# Estimates from a network trained on simulations for known or invented materials

- C₈H₁₀K₂N₂Zn [Pnnm, no. 58]: ML-r2SCAN+rVV10 electron effective mass m* 2.2 m0
- InP/In0.9375Ga0.0625P on In0.8125Ga0.1875As(110): ML-HSE06+SOC (remark: this method failed a lab check) valence-band edge of InP above that of In₀.₉₃₇₅Ga₀.₀₆₂₅P 0.0 eV
- Sr2SbO2(PO4) [Cmc21]: ML-r2SCAN incompressibility 57 GPa
- LaMg (110)/cubic GeTe (100) contact: ML-r2SCAN+rVV10 with HSE06 band edges (remark: this method failed a lab check) n-SBH 0.3 eV
- amorphous Lu0.9Be0.1O1.45 on GaN: ML-r2SCAN with hybrid band edges (remark: a learned potential made the glass; this method failed a lab check) conduction-band edge of Lu₀.₉Be₀.₁O₁.₄₅ above that of GaN 1.4 eV
- Cr39Ga21Hf40 amorphous alloy (2.741 g/cm3): ML-r2SCAN (remark: a learned potential made the glass) ε(0) 18
- intermetallic CaIn [P4/mmm, no. 123]: ML-r2SCAN ħω_p (r²SCAN) 6.2 eV
- titanium gallium boride (Ti₅Ga₂B₁₂) [R3̄m, no. 166], (0001)-oriented surface: an ML model of the study of adsorption in HSE06+D4 (starting from r2SCAN's structures) ΔE_ads of O (HSE06-D4) 0.4 eV